# ML estimates for possibly hypothetical materials (not simulated directly)

We ran ML-r²SCAN on Mg5Zn6InCuSi3 in Pm-3m and found that its estimated band gap is 0.00 eV.